At the ML-r²SCAN level, CaBi2HfO6(4-3-11) [R3, no. 146] (from the bulk band edges) shows a valence band maximum below the vacuum level of 5.63 eV.
At the ML-r²SCAN level, RaGeO3(012) [P2_1/c, no. 14] (from the bulk band edges) shows a valence band maximum below the vacuum level of 6.07 eV.
At the ML-HSE06 level, Li6NpAlH2F10(331) [P4_332, no. 212] (from the bulk band edges) shows a valence band maximum below the vacuum level of 4.59 eV.
At the ML-HSE06 level, Hg3S2F2(110) [I2_13, no. 199] (from the bulk band edges) shows a valence band maximum below the vacuum level of 7.15 eV.
At the ML-HSE06 level, the (10-12) surface of SrAgP [P63/mmc] (from the bulk band edges) shows a valence band maximum below the vacuum level of 3.08 eV.
At the ML-r2SCAN+rVV10 level, the (001) surface of SiN2 [Pnma] (from the bulk band edges) shows a valence band maximum below the vacuum level of 6.85 eV.
At the ML-HSE06 level, Ba3SrCa4Si4(010) [Cm, no. 8] (from the bulk band edges) shows a valence band maximum below the vacuum level of 2.71 eV.
According to ML-HSE06, SrCa2P2(0001) [P-3m1, no. 164] (from the bulk band edges) has a valence band maximum below the vacuum level of 3.17 eV.
According to ML-HSE06, MgBe3Te2S8(011) [Fdd2, no. 43] (from the bulk band edges) has a valence band maximum below the vacuum level of 6.33 eV.
At the ML-HSE06 level, the (01-12) surface of Ba4PdO6 [R-3c] (from the bulk band edges) shows a valence band maximum below the vacuum level of 2.72 eV.
According to ML-r2SCAN+U, the (102) surface of SrCo(MoO3)2 [P21/c] (from the bulk band edges) has a valence band maximum below the vacuum level of 4.56 eV.
According to ML-HSE06, the (100) surface of Al2S3 [P1] (from the bulk band edges) has a valence band maximum below the vacuum level of 7.00 eV.
At the ML-r²SCAN level, the (110) surface of Y3SbTc2O9 [C2/c] (from the bulk band edges) shows a valence band maximum below the vacuum level of 4.06 eV.
At the ML-HSE06 level, MgAl2HfN4(0001) [R-3m, no. 166] (from the bulk band edges) shows a valence band maximum below the vacuum level of 4.47 eV.
At the ML-HSE06 level, BaCaGe(001) [Pnma, no. 62] (from the bulk band edges) shows a valence band maximum below the vacuum level of 2.24 eV.
According to ML-r²SCAN, MgCuF6(10-11) [R-3, no. 148] (from the bulk band edges) has a valence band maximum below the vacuum level of 9.86 eV.
According to ML-HSE06, Ga5Sb4P(01-12) [P3_221, no. 154] (from the bulk band edges) has a valence band maximum below the vacuum level of 4.77 eV.
According to ML-r²SCAN, the (10-2) surface of C9H13NO2S [P21] (from the bulk band edges) has a valence band maximum below the vacuum level of 5.66 eV.
At the ML-HSE06 level, SrNb2O6(010) [C2/m, no. 12] (from the bulk band edges) shows a valence band maximum below the vacuum level of 7.70 eV.
According to ML-HSE06, CsNO3(10-17) [R3m, no. 160] (from the bulk band edges) has a valence band maximum below the vacuum level of 6.95 eV.
According to ML-r²SCAN, Sr4HfTiO8(110) [P4/mbm, no. 127] (from the bulk band edges) has a valence band maximum below the vacuum level of 4.34 eV.
According to ML-HSE06, LuVS3(210) [Pnma, no. 62] (from the bulk band edges) has a valence band maximum below the vacuum level of 6.18 eV.
According to ML-r²SCAN, KPrF4(013) [Pnma, no. 62] (from the bulk band edges) (remark: 4f levels left out) has a valence band maximum below the vacuum level of 8.55 eV.
At the ML-HSE06 level, the (201) surface of Cr6CoNi2W3O21 [P42/mnm] (from the bulk band edges) shows a valence band maximum below the vacuum level of 6.95 eV.